SrHf9Sc3Zn13 [R3m] by ML-r2SCAN -> interband ε2 (0.75 eV) 40
ordered Hf0.5Zr0.5Si0.5Ge0.5 [R-3m] by ML-r2SCAN -> interband ε2 (0.75 eV) 41
Y3MnCo2Zn2Sn [P42/m] by ML-r2SCAN -> interband ε2 (0.75 eV) 42
MnRuP [P-62m] by ML-r2SCAN -> interband ε2 (0.75 eV) 22
PtHfZn11 [C2/m] by ML-r2SCAN -> interband ε2 (0.75 eV) 59
AgAlSn [P63mc] by ML-r2SCAN -> interband ε2 (0.75 eV) 58
BaYPd2Ge2 [P-3m1] by ML-r2SCAN -> interband ε2 (0.75 eV) 21
Ga26Ag12Pd6Au3 [Fm-3m] by ML-r2SCAN -> interband ε2 (0.75 eV) 83
La2CoPtZn4 [Amm2] by ML-r2SCAN -> interband ε2 (0.75 eV) 42
Al2NiSi [P63/mmc] by ML-r2SCAN -> interband ε2 (0.75 eV) 20
Ca6AuIn2 [P-62m] by ML-r2SCAN -> interband ε2 (0.75 eV) 39
LaRh2PtP [P4/nmm] by ML-r2SCAN -> interband ε2 (0.75 eV) 39
Sn5SbTe4 [I4/mmm] by ML-r2SCAN -> interband ε2 (0.75 eV) 36
Mg6PtCu5 [Cmmm] by ML-r2SCAN -> interband ε2 (0.75 eV) 38
Mg3ZnCa3Si2 [P-62m] by ML-r2SCAN -> interband ε2 (0.75 eV) 9
LaBi5Se6 [C2/m] by ML-r2SCAN -> interband ε2 (0.75 eV) 19
Th2Zr7Ga4Ni6Ru [P1] by ML-r2SCAN -> interband ε2 (0.75 eV) 46
Zr6PdTe2 [Pccm] by ML-r2SCAN -> interband ε2 (0.75 eV) 46
ordered Si0.5Sn0.5In [Amm2] by ML-r2SCAN -> interband ε2 (0.75 eV) 50
Mg7Au2Sb [R-3] by ML-r2SCAN -> interband ε2 (0.75 eV) 48
Cu2GaGe [I4/mmm] by ML-r2SCAN -> interband ε2 (0.75 eV) 54
WAl12Pd3 [P4/mmm] by ML-r2SCAN -> interband ε2 (0.75 eV) 45
ZrCuSn5 [C2/m] by ML-r2SCAN -> interband ε2 (0.75 eV) 71
BAg2 [Pa-3] by ML-r2SCAN -> interband ε2 (0.75 eV) 39